Surrogate-model predictions

crystal; method; interface separation energy [J m⁻²]
trigonal Ti6O(0001) grown on tetragonal CoPt(101); surrogate r2SCAN+rVV10; 5.3